These calculated values have been blurred a little, so none is exact

- HfSiO4 (I41/amd), Ti on Hf's site next to interstitial H: approximate HSE06 thermodynamic charge transition level (+1/0) from the valence band 3.75 eV
- β-Ga2O3, complex of Cl at a site normally held by O and C occupying one O site at nearest-neighbour separation: approximate HSE06 (remark: C_O–Cl_O(+5) may not be converged; the host may rearrange around C_O–Cl_O(+5)) transition level for +5/+1 relative to the VBM 2.22 eV
- wurtzite GaN, C_N-V_Ga pair: approximate HSE06 (remark: C_N–v_Ga(0) can rearrange into a lower defect; C_N–v_Ga can rearrange into a lower defect) position of the 0/-3 level above the VBM 2.79 eV
- Si-I, one Pt atom in place of a host Si atom as a nearest neighbour of the O_i defect: approximate HSE06 ε(+1/0) above the valence band maximum 0 eV
- wurtzite AlN, nearest-neighbour configuration of a single B atom replacing Al and N at an interstitial site: approximate HSE06 location of ε(+3/+2) above the valence band edge 1.05 eV
- 4H-SiC, N-on-C substitution with substitutional P on the C site as its nearest neighbour: approximate HSE06 +2/+1 ionization level above the VBM 2.37 eV
- hexagonal La2O3 (P-3m1), yttrium atom occupying a lanthanum site paired with the oxygen vacancy: approximate HSE06 +2/+1 level relative to the VBM 3.64 eV
- monoclinic HfO2, single H interstitial paired with S substituting for O at nearest-neighbour distance: approximate HSE06 (remark: a level of S_O–H_i may be missing) thermodynamic +3/+1 level above the valence band 2.23 eV
- bulk 2H-MoS2, Cl occupying one S site and F substituting for S side by side: approximate HSE06 (remark: Cl_S–F_S(+2) has its parts in two layers) thermodynamic charge transition level (+2/+1) from the valence band 0.51 eV
- quartz-type GeO2, B on Ge's site: approximate HSE06 (remark: the host may rearrange around B_Ge(+1)) +1/0 thermodynamic level (from VBM) 0.55 eV
- rhombohedral LaAlO3, 1NN complex of the Mg_Al substitutional defect with an empty O lattice site: approximate HSE06 ε(0/-1) above the valence band maximum 3.81 eV
- α-quartz SiO2 (P3221), nearest-neighbour pair of interstitial Li and N at a site normally held by O: approximate HSE06 +1/0 level, VBM-referenced 1.84 eV